Task: estimate the ML-r2SCAN and r2SCAN+rVV10 result for Er10Mg3Cd2Se12O8 in No. 227.
Answer: electronic part of the relative permittivity (ε_el) 5.85

Task: estimate the ML-r²SCAN result for KV5(O2)3 in No. 38.
Answer: electronic part of the relative permittivity at the r²SCAN level 9.6

Q: What does ML-HSE give for Cs4Ce2WCl8F10 in I-4m2?
A: The electronic part of the relative permittivity (ε_el) is 2.62.

Task: estimate the ML-r2SCAN+rVV10 and HSE06 result for C10H7N3S2 in P21/m.
Answer: electronic part of the relative permittivity (ε_el) 3.45

Q: What does ML-r²SCAN give for RbThAgPo3 in No. 63?
A: The electronic part of the relative permittivity at the r²SCAN level is 8.1.

Q: What does ML-HSE give for TmMgAgS4 in No. 62?
A: The electronic part of the relative permittivity (ε_el) is 6.90.

Q: What does ML-r²SCAN give for Ge2S4F in No. 36?
A: The electronic part of the relative permittivity at the r²SCAN level is 4.29.

Task: estimate the ML-HSE result for GdLuS3 in No. 63.
Answer: electronic part of the relative permittivity (ε_el) 6.51

Q: What does ML-r2SCAN and r2SCAN+rVV10 give for NaLuTe2 in R-3m?
A: The electronic part of the relative permittivity (ε_el) is 6.61.

Q: What does ML-r²SCAN give for Mg4As2O9 in No. 165?
A: The electronic part of the relative permittivity (ε_el) is 3.26.

Q: What does ML-r²SCAN give for Ba4(CN2)N2 in No. 62?
A: The electronic part of the relative permittivity (ε_el) is 5.54.

Q: What does ML-r²SCAN give for BSb in No. 216?
A: The electronic part of the relative permittivity at the r²SCAN level is 11.4.

Q: What does ML-HSE give for CaLaRhO4 in No. 107?
A: The electronic part of the relative permittivity (ε_el) is 5.27.

Q: What does ML-HSE give for Sm2O2Se in No. 164?
A: The electronic part of the relative permittivity (ε_el) is 5.01.

Task: estimate the ML-r2SCAN and r2SCAN+rVV10 result for Tl2PbHfS4 in No. 15.
Answer: electronic part of the relative permittivity (ε_el) 9.0

Q: What does ML-r2SCAN+U and HSE06 give for Mn3PtS2O12 in No. 18?
A: The electronic part of the relative permittivity (ε_el) is 3.80.

Task: estimate the ML-r2SCAN+U and HSE06 result for ZnCoSnO4 in No. 130.
Answer: electronic part of the relative permittivity (ε_el) 3.89

Q: What does ML-HSE give for Cs2PbGe in No. 88?
A: The electronic part of the relative permittivity (ε_el) is 8.01.

Task: estimate the ML-HSE06, on the structure from r2SCAN+U result for V3Ga5O15 in No. 44.
Answer: HSE06 electronic dielectric constant 3.85

Q: What does ML-r2SCANh give for La2MgO4 in No. 64?
A: The electronic part of the relative permittivity (ε_el) is 4.18.

Task: estimate the ML-r²SCAN result for Ag4BiS2I3 in No. 119.
Answer: electronic part of the relative permittivity at the r²SCAN level 6.84

Q: What does ML-HSE give for Li8Ge2Bi2O13 in No. 12?
A: The electronic part of the relative permittivity (ε_el) is 3.65.

Q: What does ML-r²SCAN give for MoSe15O32 in No. 8?
A: The electronic part of the relative permittivity at the r²SCAN level is 4.04.

Q: What does ML-r2SCAN+U and PBEsol+U give for Ba3Mn2Si3O12 in No. 88?
A: The electronic part of the relative permittivity (ε_el) is 3.92.